This document contains no calculations or measurements, only machine-learned estimates of what each named method would give. Some random noise has been added.

Applied to the Mo(110)/LaOCl(001) (matlockite structure) stack with an amount of Cl equivalent to 1/2 ML between the layers (remark: not checked against measurements), ML-r2SCAN gives the relaxed work of separation (impurity left on the energetically preferred surface) as about 0.1 J/m2.
Within the ML-r2SCAN approximation, the relaxed work of separation for the interface between Cu(111) and Ga2O3(100) (β-gallia structure) containing Si at 7.6 atoms per nm² (remark: not checked against measurements) takes the value 0.3 J/m².
For reference, the ML-r2SCAN work of adhesion (energy per area to part the interface into relaxed surfaces, leaving the impurity where the energy is lower) for CuPd(110) on PbF2(111) (fluorite structure) with 2.5e14 atoms/cm² of N trapped beneath the film (remark: not checked against measurements) is 0.4 J/m².
For reference, the ML-r2SCAN work of adhesion (energy per area to part the interface into relaxed surfaces, leaving the impurity where the energy is lower) for the Sb(0001)/wurtzite-type ZnO(10-10) junction incorporating S at a dose of 9.0e14 cm^-2 (remark: not checked against measurements) is about 0.2 J/m2.
In the ML-r2SCAN description of Au(111) deposited over 5.1e14 B atoms per square centimetre on AlF3(11-20) (rhombohedral trifluoride structure) (remark: not checked against measurements), the relaxed work of adhesion is 0.2 J/m2.
